Estimates from a network trained on simulations for real and hypothetical materials (not first-principles results):

Calculations on BaIn2CoSn (P4/mmm, tetragonal) with ML-r²SCAN yield an absorptive part ε2 of the complex permittivity for 633 nm light of 26.6.

With ML-r²SCAN, we obtain for Ca2IrPdAl4 (Amm2) a spin-orbit-corrected formation energy per atom of -0.74 eV per atom.